formula & space group & system & theory & remark & result \\
\hline
AgMg(110)–Ta$_{2}$O$_{5}$(110) interface & - & - & ML-r2SCAN+rVV10 & this method failed a lab check & reversible work per unit area to separate the interface into two free surfaces 1.22 J/m2 \\
Y2Mo3O12 & Pba2 & Ca on Y's site, in the growth that favours it most & ML-r2SCAN with HSE06 band edges & further charges may be stable & defect formation energy with E$_{F}$ halfway between the VBM and CBM 1.01 eV \\
CeLiBr$_{5}$ & C2/c, monoclinic & - & ML-r2SCAN+rVV10 & - & predicted band gap E$_{g}$ 1.15 eV \\
IrCs$_{4}$H$_{6}$ & R$\bar{3}$c, rhombohedral & - & ML-r²SCAN & - & electrical resistivity at 300 K 70 μΩ cm \\
FeCdTaO$_{5}$ & I4$_{1}$/a, tetragonal & Fe$_{\mathrm{i}}$ defect & ML-r2SCAN with HSE06 band edges & further charges may be stable & transition level ε(0/+1) measured from the VBM 3.40 eV \\
PS & R-3m & (0001) surface & ML-r2SCAN+D4 & - & surface formation energy 0.12 J/m2 \\
cubic BeSe(110)/cubic BP(110) interface & - & - & ML-r2SCAN+rVV10 & this method failed a lab check & work per unit area to separate the interface into two free surfaces 0.89 J/m2 \\
Sn$_{3}$IrLa$_{3}$ & C2/m, monoclinic & - & ML-r²SCAN & - & compression modulus 67 GPa \\
ZnLi$_{2}$GeS$_{4}$ & Pmn2$_{1}$, orthorhombic & - & ML-r²SCAN & - & static dielectric constant 7.3 \\
GeFe2As2 & P-3m1 & - & ML-r²SCAN & - & formation enthalpy 0.05 eV/atom \\
PtCaSi$_{3}$ & I4mm, tetragonal & pair of Pt_Si and Si_Pt antisite defects, charge: 0 & ML-r²SCAN & - & close anti-site pair energy 0.57 eV \\
MgSeO$_{4}$ (magnesium selenate) & Cmcm, orthorhombic & H$_{\mathrm{i}}$ defect & ML-r2SCAN with HSE06 band edges & further charges may be stable & acceptor ionization energy (−1/0) 3.48 eV \\
Al$_{2}$Ca$_{3}$P$_{4}$ & Pnnm, orthorhombic & pair of Al_Ca and Ca_Al antisite defects, charge: 0 & ML-r²SCAN & - & close anti-site pair energy 2.79 eV \\
crystalline W3MoN4 on amorphous Al2O3 with 2 O/nm² between them & - & - & ML-r²SCAN & a learned potential made the glass & W$_{sep}$ (unrelaxed) 2.35 J/m2 \\
Ga(010)–TeO$_{2}$(100) interface & - & - & ML-r2SCAN+rVV10 & this method failed a lab check & reversible work per unit area to separate the interface into two free surfaces 0.90 J/m2 \\
Sr6LaAl(BO3)6 & R-3 & - & ML-r²SCAN & - & electronic part of the relative permittivity at the r²SCAN level 3.07 \\
Tm$_{2}$TeO$_{6}$ & P2$_{1}$3, cubic & - & ML-HSE06 & 4f levels left out & predicted band gap E$_{g}$ 4.99 eV \\
In$_{3}$Zn$_{3}$As$_{2}$PSe$_{3}$ & Cm, monoclinic & carriers: electrons & ML-HSE06 with spin-orbit coupling where it matters, over all directions & - & electron band mass 0.100 m0 \\
SrSc8Zr7N16 & P-1 & - & ML-r²SCAN & - & compression modulus 221 GPa \\
P63/mcm Ti5Si3(10-10) on P63/mmc MoSe2(0001), fit 2 & - & - & ML-r2SCAN+rVV10 & this method failed a lab check & work per unit area to separate the interface into two free surfaces 1.58 J/m2 \\
a-SiO$_{2}$/Cu$_{3}$Pb interface & - & - & ML-r²SCAN & a learned potential made the glass & W$_{sep}$ (unrelaxed) 0.05 J/m2 \\
Cu$_{6}$Gd & Pnma, orthorhombic & - & ML-r²SCAN & - & Drude plasma energy ħΩ_p 3.92 eV \\
AlBeMgCuSe$_{4}$ & I$\bar{4}$, tetragonal & - & ML-r²SCAN & - & predicted band gap E$_{g}$ 2.31 eV \\
amorphous Ga4Se90S6 & - & - & ML-r2SCAN+rVV10 & a learned potential made the glass & mass density 4.10 g cm⁻³ \\
MgPbLi$_{2}$O$_{4}$ & I$\bar{4}$m2, tetragonal & temp. 300 K & ML-r²SCAN & - & lattice thermal conductivity κ$_{pure}$ of isotopically pure material 3.7 W m-1 K-1 \\
IrRh$_{2}$MnS$_{8}$ & P2/m, monoclinic & - & ML-r²SCAN & - & formation enthalpy -0.53 eV/atom \\
hexagonal ZnO(10$\bar{1}$0) on rhombohedral Bi$_{2}$GeTe$_{4}$(0001), lattice match 2 & - & - & ML-r2SCAN+rVV10 with HSE06 band edges & - & hole barrier from ZnO into Bi$_{2}$GeTe$_{4}$ -1.26 eV \\
F in Au at 900 K & - & - & ML-r²SCAN & - & Gibbs free energy of grain boundary segregation -0.42 eV \\
ZrTiNb2O6N2 & P-1 & - & ML-HSE06 & - & electronic dielectric constant 6.56 \\
Nb3Rh on SiGe(001) & - & - & ML-r²SCAN & - & areal energy density of the interface 0.17 J/m2 \\
amorphous Si-Hf-Te (29 at.% Hf and 22 at.% Te, balance Si) & - & - & ML-r2SCAN+rVV10 & a learned potential made the glass & energy of formation ΔE$_{f}$ -0.28 eV/atom \\
tetragonal ScVO$_{4}$(101)/trigonal SiO$_{2}$(10$\bar{1}$0) interface & - & - & ML-r2SCAN+rVV10 & this method failed a lab check & work per unit area to separate the interface into two free surfaces 2.24 J/m2 \\